Machine-learning estimates, not calculations

Calculations on Fe₂B(101) on top of ZrSe₂(0001) with ML-estimated r2SCAN+rVV10 (remark: this method failed a lab check: work of separation) yield a separation work of 1.04 J m⁻².

Calculations on rock-salt NbN(100) on top of InI(010) with ML-estimated r2SCAN+rVV10 (remark: this method failed a lab check: work of separation) yield a separation work of 0.71 J m⁻².

With ML-estimated r2SCAN+rVV10, we obtain for NbGe₂(10-10) on top of CaWO₄(101) (remark: this method failed a lab check: work of separation) a separation work of 1.04 J m⁻².

With ML-estimated r2SCAN+rVV10, we obtain for Hf₃Ge₂(100) on top of AgInSe₂(110) (remark: this method failed a lab check: work of separation) a separation work of 2.33 J m⁻².

Calculations on WSi₂(110) on top of CaZnF₄(001) with ML-estimated r2SCAN+rVV10 (remark: this method failed a lab check: work of separation) yield a separation work of 0.84 J m⁻².

Calculations on TbAsO₄(100) on top of YPtSb(110) with ML-estimated r2SCAN+rVV10 yield a separation work of 1.41 J m⁻².

With ML-estimated r2SCAN+rVV10, we obtain for Cmc21 WP2(010) on Cmcm Nb2B3(010) a separation work of 3.43 J m⁻².

With ML-estimated r2SCAN+rVV10, we obtain for ZrS₃(001) on top of Sb₂Te₃(0001) a separation work of 0.28 J m⁻².

Calculations on Pnma Cr3C2(101) on I41/a SrWO4(101) with ML-estimated r2SCAN+rVV10 (remark: this method failed a lab check: work of separation) yield a separation work of 0.95 J m⁻².

Calculations on NbRuSb(110) on top of RbCaF₃(110) with ML-estimated r2SCAN+rVV10 yield a separation work of 1.38 J m⁻².

With ML-estimated r2SCAN+rVV10, we obtain for Im-3m Ta(111) on I4/mcm Ir3Si(101) a separation work of 5.53 J m⁻².

Calculations on body-centered cubic W(100) on top of PtS(101) with ML-estimated r2SCAN+rVV10 (remark: this method failed a lab check: work of separation) yield a separation work of 3.9 J m⁻².

With ML-estimated r2SCAN+rVV10, we obtain for Ta₂Ni(110) on top of ThRh₃(100) a separation work of 5.97 J m⁻².

Calculations on AuSn(10-11) on top of Co₂MnSn(110) with ML-estimated r2SCAN+rVV10 yield a separation work of 2.13 J m⁻².

Calculations on NbIr(101) on top of Ta₂C(01-11) with ML-estimated r2SCAN+rVV10 yield a separation work of 4.35 J m⁻².

Calculations on YB₄(100) on top of As₂Te₃(001) with ML-estimated r2SCAN+rVV10 (remark: this method failed a lab check: work of separation) yield a separation work of 2.06 J m⁻².

Calculations on CuZn(110) in contact with diamond-structured C(001) with ML-estimated r2SCAN+rVV10 (remark: this method failed its lab check) yield an ideal work of separation (W_sep) of 2.87 J m⁻².

With ML-estimated r2SCAN+rVV10, we obtain for Mo₃Ge(110) on top of TiSe(10-10) a separation work of 3.02 J m⁻².

With ML-estimated r2SCAN+rVV10, we obtain for YAlO₃(100) on top of CdF₂(110) a separation work of 1.71 J m⁻².

With ML-estimated r2SCAN+rVV10, we obtain for Pm-3m ScPt3(111) on P63/mmc Ti(10-10) a separation work of 5.13 J m⁻².

With ML-estimated r2SCAN+rVV10, we obtain for ZrTe₅(010) on top of Ti₂AlN(0001) a separation work of 2.22 J m⁻².

With ML-estimated r2SCAN+rVV10, we obtain for SiO₂(100) [P4₁2₁2] on top of hexagonal MoS₂(0001) a separation work of 0.67 J m⁻².

With ML-estimated r2SCAN+rVV10, we obtain for MoC(11-20) on top of tetragonal PbTiO₃(100) (remark: this method failed a lab check: work of separation) a separation work of 2.18 J m⁻².

Calculations on P63/mmc Ti(10-10) on P63/mmc Mg(0001) with ML-estimated r2SCAN+rVV10 yield a separation work of 2.38 J m⁻².